1. cubic Co₇Ni [No. 225]: ML-r²SCAN interband contribution to ε_2 at 5 eV 4.42